Q: What does ML-r2SCAN+rVV10 give for a (110) slab of KBiS₂ (C2/c, no. 15)?
A: The direction-averaged surface stress (tensile positive) is 0.17 N/m.

Q: What does ML-DFT-r2SCAN give for a (100) slab of Gd₅Ta₂O₁₂ (C2/m, no. 12)?
A: The direction-averaged surface stress (tensile positive) is -0.61 N/m.

Q: What does ML-DFT-r2SCAN give for a (011̄2) slab of LuOF (R3̄m, no. 166)?
A: The direction-averaged surface stress (tensile positive) is 2.19 N/m.

Q: What does ML-r2SCAN+rVV10 give for the (001) surface of Ba3GaPS7 (Pnma)?
A: The direction-averaged surface stress (tensile positive) is 0.24 N/m.

Q: What does ML-r2SCAN+U+rVV10 give for a (100) slab of RbFeCl₄ (Pnma, no. 62)?
A: The direction-averaged surface stress (tensile positive) is 0.04 N/m.

Q: What does ML-r2SCAN+rVV10 give for a (001) slab of Li₂Ir(OH)₆ (P1̄, no. 2)?
A: The direction-averaged surface stress (tensile positive) is 0.23 N/m.

Q: What does ML-DFT-r2SCAN give for the (100) surface of AuMg11O (Amm2)?
A: The direction-averaged surface stress (tensile positive) is 0.97 N/m.

Task: estimate the ML-DFT-r2SCAN result for the (211) surface of MnNi3 (I4/mmm).
Answer: direction-averaged surface stress (tensile positive) 1.74 N/m

Q: What does ML-DFT-r2SCAN give for a (010) slab of Dy₃HgMo₆S₁₀ (Cmm2, no. 35)?
A: The direction-averaged surface stress (tensile positive) is 0.21 N/m.

Task: estimate the ML-r2SCAN+U result for the (10-12) surface of SbMn(SeO4)2 (P-3m1).
Answer: direction-averaged surface stress (tensile positive) 0.84 N/m

Task: estimate the ML-r2SCAN+rVV10 result for a (0001) slab of SrAgAs (P6₃/mmc, no. 194).
Answer: direction-averaged surface stress (tensile positive) -0.19 N/m

Q: What does ML-r2SCAN+U give for a (102̄) slab of Na₂NiPuO₆ (P2₁/c, no. 14)?
A: The direction-averaged surface stress (tensile positive) is 0.44 N/m.

Q: What does ML-DFT-r2SCAN give for the (01-12) surface of ZnMo6S8 (R-3)?
A: The direction-averaged surface stress (tensile positive) is 0.05 N/m.

Q: What does ML-DFT-r2SCAN give for a (001) slab of ErZn (Cmcm, no. 63)?
A: The direction-averaged surface stress (tensile positive) is 0.95 N/m.

Q: What does ML-DFT-r2SCAN give for a (201̄) slab of CoBa₂ (C2/m, no. 12)?
A: The direction-averaged surface stress (tensile positive) is 0.09 N/m.

Task: estimate the ML-DFT-r2SCAN result for the (110) surface of BiRhO4 (I41md).
Answer: direction-averaged surface stress (tensile positive) 0.80 N/m